Properties predicted by machine learning for materials that may not exist (not calculations).

Q: What does ML-DFT-r2SCAN give for SrNi2SbAs (space group P3m1)?
A: The average imaginary part of the interband relative permittivity (800–2500 nm) is 23.

Q: What does ML-DFT-r2SCAN give for CsGaTiO4 (space group Pna21)?
A: The magnetic moment is 0.00 μB per atom.

Task: estimate the ML-DFT-r2SCAN result for NaPbNd5O9 (space group P21/c) (remark: 4f levels left out).
Answer: estimated ∂E_g/∂(ln V) 1.8 eV

Q: What does ML-r²SCAN shifted to the HSE06 gap give for Li8CeS6 (space group R-3)?
A: The optical absorption edge at 1 μm⁻¹ (direct transitions only) is 2.8 eV.

Q: What does ML-DFT-r2SCAN give for V4In4Ni5 (space group P3m1)?
A: The abs(P(E_F)) is 2 %.

Task: estimate the ML-r²SCAN+U result for a neutral O vacancy in SrTi2O5 (space group Pnma).
Answer: ΔM_tot per vacancy 0.01 μB

Q: What does ML-r²SCAN+rVV10 give for Fe6Te22Rh3Pb3 (space group P-31m)?
A: The maximum spin moment within an atomic sphere is 2.6 μB.

Q: What does ML-r²SCAN+rVV10 give for Cr2SiGe3Te8 (space group F-43m)?
A: The density is 5.7 g/cm3.